Learned estimates of DFT results for known or invented materials (not simulated directly)

ML-r²SCAN run on orthorhombic CoGaGe(112) surface (Pnma, no. 62) finished: work function φ = 4.56 eV
ML-HSE06 run on rhombohedral B2F8In3 (R-3m, no. 166) finished: predicted band gap = 0.00 eV
ML-r²SCAN run on Mn3GaN (R-3m), (11-20) surface finished: specific surface energy = 1.45 J/m²
ML-r²SCAN run on amorphous Si85Ca15 oxynitride with 20% N (remark: a learned potential made the glass) finished: static dielectric constant ε_0 = 6.21
ML-r2SCAN+U run on monoclinic FeO16TaTi6 (C2/m, no. 12) finished: hole effective mass = 2.46 mₑ
ML-r²SCAN run on hexagonal Mg10Ti3Zn3 (P-62m, no. 189) finished: unscreened plasma frequency = 2.60 eV
ML-r²SCAN run on cubic titanium(IV) carbide (TiC) (Fm-3m, no. 225), (100) face finished: E_ad of S using r²SCAN = -1.07 eV
ML-r²SCAN run on Ni7Sn8 (P3) finished: formation enthalpy = -0.16 eV/atom
ML-r2SCAN+rVV10 with HSE06 band edges run on Fm-3m NaCl(110) on P21/m Bi2In4S9(001) finished: valence band offset ΔE_v (positive if lower in Bi2In4S9) = -2.00 eV
ML-r²SCAN run on monoclinic Hf5O24PbW4 (P21, no. 4), at 300 K finished: lattice thermal conductivity κ_l in the absence of isotopic disorder = 2.38 W/(m K)
ML-r²SCAN run on monoclinic N5Ti5V (C2/m, no. 12) finished: predicted band gap = 0.00 eV
ML-r2SCAN+D3 run on glassy GeAsSbTeSe (atomic ratio Ge:As:Sb:Te:Se = 9:26:9:50:6) (remark: a learned potential made the glass) finished: formation energy E_f = 0.07 eV/atom
an ML model of a dielectric-dependent hybrid + spin-orbit coupling run on Ba0.5Sr0.5ZrO3/SrSnO3 on PbZrO3(001) (remark: this method failed a lab check) finished: valence band offset ΔE_v (positive if lower in SrSnO3) = 0.11 eV
ML-HSE06 run on Bi2HgSe4 (R-3m) finished: predicted band gap = 0.79 eV
ML-r2SCAN with HSE06 band edges run on orthorhombic magnesium selenate (MgSeO4) (Pnma, no. 62), C_O (remark: further charges may be stable) finished: ε(0/-) − E_v = 4.11 eV
ML-r2SCAN+rVV10 run on BaCaS2 (P4/nmm) finished: shear modulus of elasticity = 28.9 GPa